Estimates, from a fitted model

For each compound: ML-estimated band gap [eV]; ML-estimated Debye temperature θ_D [kelvin]; ML-estimated dielectric constant
Nd1.8MgSc0.2RuO6: 0.81 453 20
Pr0.85Sc0.15GdS3: 2.03 284 21
V2SnTe3: 0.08 205 23
Cs2AgSb: 1.38 110 11
Al0.06Ga0.94N: 3.45 635 10
CsPrZn0.9Cd0.1Se3: 2.47 171 11
La3ScCuSe7: 1.36 239 19
Cu2.07Zn1.06Ge0.8428Ga0.0172Si0.1Se4 (I-4, No. 82): 1.43 267 12
Tb2Ta5V2S14: 0.14 313 19
Sr2LaAsO6: 4.51 422 17
CsAl5Cd4Se12: 2.73 200 9
Na2MnV2O7 (P-421m, No. 113): 1.94 368 9
K3MnAg9Bi4Se13: 0.86 155 24
K0.95Cu0.05Ag2PSe4: 2.15 168 10
Y0.8Dy1.2O3: 5.21 421 13
KSbP0.8As1.2S6: 2.34 196 17
Cu2Sn0.1Ge0.9S3: 1.55 322 12
Ca2AsSbS5: 1.94 264 18
Y0.7Er0.3PSe3S: 2.04 212 10
NaNdTe4: 0.85 182 16
P0.3Zr0.7O2 (I41/amd, No. 141): 5.79 541 15
Al0.9In0.1As0.33Sb0.67 (F-43m, No. 216): 1.59 303 12
Bi1.27Sb0.73Te3: 0.15 163 160
Al0.72In0.28As0.75Sb0.25: 1.61 309 12